Neural-network predictions for possibly hypothetical materials (not first-principles results).

| compound | theory | work of separation without relaxation [J/m2] |
|---|---|---|
| ML PtTe₂/ZrSiTe interface | ML-r²SCAN+rVV10 | 0.29 |
| ML BiOCl/TiSe₂ interface | ML-r²SCAN+rVV10 | 0.22 |
| monolayer HfSe2 on VS2 | ML-r²SCAN+rVV10 | 0.27 |
| ML GeS/MoSi₂ (110) interface | ML-r²SCAN+rVV10 | 1.44 |
| ML BiOCl/Rh (110) interface | ML-r²SCAN+rVV10 | 0.87 |
| monolayer PtS2 on HfTe2 | ML-r²SCAN+rVV10 | 0.24 |
| ML GaS/NiSi₂ (111) interface | ML-r²SCAN+rVV10 | 0.30 |
| ML MoSSe (S side down)/Zr (101̄0) interface | ML-r²SCAN+rVV10 | 3.75 |
| ML WSi₂N₄/HfN (100) interface | ML-r²SCAN+rVV10 | 0.70 |
| ML SnS/Sc (0001) interface | ML-r²SCAN+rVV10 | 4.67 |
| monolayer α-In2Se3 (octahedral In down) on Pd(111) | ML-r²SCAN+rVV10 | 1.64 |
| monolayer ZrNCl on W(110) | ML-r²SCAN+rVV10 | 0.42 |